Crystal	Symmetry	Case	Theory	Result
manganese disilicide	Fm$\bar{3}$m, cubic	neutral Si-site vacancy ($\mathrm{V_{Si}}$), Si-rich growth conditions	ML-r²SCAN	formation enthalpy 1.00 eV
Ge3Se4	R3	-	ML-HSE06	high-frequency dielectric constant 8.7